Surrogate-model predictions

Q: What does estimated r2SCAN+rVV10 give for I4/mcm CuAl$_2$(101)/P6$_3$/mmc Mg(10-10)?
A: The work of separation W$_{sep}$ is 1.76 J/m^2.

Task: estimate the estimated r2SCAN+rVV10 result for Fm-3m ZrC(100)/F-43m CuI(110) (remark: this method failed a lab check: work of separation).
Answer: work of separation W$_{sep}$ 0.97 J/m^2

Q: What does estimated r2SCAN+rVV10 give for Imma BaAg2(011) on I-42d AgAlTe2(101) (remark: this method failed a lab check: work of separation)?
A: The work of separation W$_{sep}$ is 0.92 J/m^2.

Task: estimate the estimated r2SCAN+rVV10 result for Cmcm ScSi(001)/Pm-3n Nb$_3$Pt(110).
Answer: work of separation W$_{sep}$ 3.71 J/m^2

Q: What does estimated r2SCAN+rVV10 give for I4/mmm CaO2(001) on F-43m CdS(110)?
A: The work of separation W$_{sep}$ is 0.44 J/m^2.

Q: What does estimated r2SCAN+rVV10 give for P4/nmm PbBrF(001) on I4/mcm Ba3TiS5(001)?
A: The work of separation W$_{sep}$ is 0.71 J/m^2.

Q: What does estimated r2SCAN+rVV10 give for Im-3m Cs(111) on Im-3m W(111)?
A: The work of separation W$_{sep}$ is 1.02 J/m^2.

Task: estimate the estimated r2SCAN+rVV10 result for Pnnm NiSb$_2$(010)/I4/mmm TiAl$_3$(001).
Answer: work of separation W$_{sep}$ 2.33 J/m^2

Q: What does estimated r2SCAN+rVV10 give for P-3m1 MgAl$_2$C$_2$(10-11)/P2$_1$/c HfO$_2$(11-1)?
A: The work of separation W$_{sep}$ is 1.52 J/m^2.

Task: estimate the estimated r2SCAN+rVV10 result for P63/mmc Ru(10-11) on R-3 MgPdF6(01-12) (remark: this method failed a lab check: work of separation).
Answer: work of separation W$_{sep}$ 3.01 J/m^2

Task: estimate the estimated r2SCAN+rVV10 result for P6$_3$/mmc WB$_2$(10-12)/P6$_3$/mmc Ti(0001).
Answer: work of separation W$_{sep}$ 6.02 J/m^2

Q: What does estimated r2SCAN+rVV10 give for Fm-3m Al(110)/Pna2$_1$ ZnCl$_2$(100) (remark: this method failed a lab check: work of separation)?
A: The work of separation W$_{sep}$ is 0.74 J/m^2.

Task: estimate the estimated r2SCAN+rVV10 result for Fm-3m La(100) on C2/m Ni3Sn4(001).
Answer: work of separation W$_{sep}$ 2.45 J/m^2

Q: What does estimated r2SCAN+rVV10 give for Fm-3m HfO$_2$(111)/F-43m SiC(111)A?
A: The work of separation W$_{sep}$ is 2.46 J/m^2.

Task: estimate the estimated r2SCAN+rVV10 result for Fm-3m La(100)/Im-3m W(111).
Answer: work of separation W$_{sep}$ 3.55 J/m^2

Task: estimate the estimated r2SCAN+rVV10 result for Fm-3m Pt(110) on I4/mcm Ta2B(211).
Answer: work of separation W$_{sep}$ 5.72 J/m^2